Surrogate-model predictions for possibly hypothetical materials

## InP1−xSbx (x = 0.5)/Hg0.1875Zn0.375Mg0.4375S heterostructure, (110) orientation, at the in-plane lattice constant of GaAs
ML-HSE06 + SOC results
remark: this method failed a lab check
CBO (Hg0.1875Zn0.375Mg0.4375S − InP0.5Sb0.5): 0.38 eV

## RaThGaTe6 in R-3, #148
ML-r2SCAN+rVV10 results
remark: without LO-TO splitting
highest-frequency Γ mode without LO–TO splitting: 192 cm^-1

## Pm-3m TmAu(100) on P6/mmm NbB2(10-11)
ML-r2SCAN+rVV10 results
remark: this method failed a lab check
separation work: 3.24 J/m²

## Sb16Si13Te42Se29 glass
ML-HSE results
remark: a learned potential made the glass
estimated electronic gap not counting tail states: 1.67 eV